Approximate values from a learned model for real and hypothetical materials (not calculations)

[ML-r²SCAN] Co35Ge3W2 [Amm2]: states at the Fermi level = 0.75 per eV per atom
[ML-r²SCAN] Sr3Sn2P2 [Immm]: states at the Fermi level = 0.340 per eV per atom
[ML-r²SCAN] TaIrRhPt [Pmmm]: states at the Fermi level = 0.580 per eV per atom
[ML-r²SCAN] Zr3Ru4In [R-3m]: states at the Fermi level = 0.447 per eV per atom
[ML-r²SCAN] MgIr8Al7 [Pm-3m]: states at the Fermi level = 0.125 per eV per atom
[ML-r²SCAN] Ba5AlSi2 [I4/mcm]: states at the Fermi level = 0.506 per eV per atom
[ML-r²SCAN] Ti6IrRu [I4/mmm]: states at the Fermi level = 0.99 per eV per atom
[ML-r²SCAN] CaHfIr [P4/nmm]: states at the Fermi level = 1.09 per eV per atom